| compound | symmetry | case | functional | remark | (+1/0) CTL above the VBM [eV] |
|---|---|---|---|---|---|
| trigonal Ca$_{2}$MgO$_{3}$ | P$\bar{3}$m1 | Pr$_\text{Mg}$ defect | ML-HSE | further charges may be stable; 4f levels left out | 5.32 |